Machine-learning estimates, not calculations

- YNiBi (110) (F-43m) on a ScPdSb (110) (F-43m) substrate: ML-predicted r2SCAN+rVV10 ideal work of separation 2.98 J/m²
- P63/mmc Sr(0001) on I4/mmm WSi2(101): ML-predicted r2SCAN+rVV10 ideal work of separation 2.25 J/m²
- Nb₅Se₄ (110) (I4/m) on an AuSn (10-10) (P6₃/mmc) substrate: ML-predicted r2SCAN+rVV10 ideal work of separation 0.99 J/m²
- Re (0001)/LiF (110) (rock salt structure) interface: ML-predicted r2SCAN+rVV10 (remark: this method failed a lab check: a work of adhesion's change between two substrates) ideal work of separation 0.59 J/m²
- Pt₂Si (100) (I4/mmm) on a ZnTe (100) (F-43m) substrate: ML-predicted r2SCAN+rVV10 (remark: this method failed a lab check: work of separation) ideal work of separation 1.29 J/m²
- ThN (100) (Fm-3m) on a Nd (0001) (P6₃/mmc) substrate: ML-predicted r2SCAN+rVV10 ideal work of separation 1.8 J/m²
- Cu₂ZnSiS₄ (010) (Pmn2₁) on a RbDyS₂ (0001) (R-3m) substrate: ML-predicted r2SCAN+rVV10 ideal work of separation 0.21 J/m²
- TiB₂ (0001) (P6/mmm) on a HoTl (111) (Pm-3m) substrate: ML-predicted r2SCAN+rVV10 ideal work of separation 3.87 J/m²
- Sc₃InN (111) (Pm-3m) on a PaN (111) (Fm-3m) substrate: ML-predicted r2SCAN+rVV10 ideal work of separation 3.64 J/m²
- P63/mcm Sc5Ge3(0001) on Pm-3m ZrRu(111): ML-predicted r2SCAN+rVV10 ideal work of separation 4.27 J/m²
- Ca₂Pt₃O₈ (0001) (R-3m) on a NiCl₂ (0001) (R-3m) substrate: ML-predicted r2SCAN+rVV10 ideal work of separation 0.53 J/m²
- Al (100) (Fm-3m) on a ZrRu (111) (Pm-3m) substrate: ML-predicted r2SCAN+rVV10 ideal work of separation 4.36 J/m²
- CrB (010) (Cmcm) on a V₅Si₃ (100) (I4/mcm) substrate: ML-predicted r2SCAN+rVV10 ideal work of separation 5.06 J/m²
- Ni(111) on Sb2O3(100) (valentinite structure): ML-predicted r2SCAN+rVV10 (remark: this method failed a lab check: a work of adhesion's change between two substrates) ideal work of separation 0.76 J/m²
- Pm-3m PdCu3(100) on I4/mmm NbGa3(112): ML-predicted r2SCAN+rVV10 ideal work of separation 3.54 J/m²
- CuZn (110)/AlN (10−10) (wurtzite structure) interface: ML-predicted r2SCAN+rVV10 (remark: this method failed its lab check) ideal work of separation 1.87 J/m²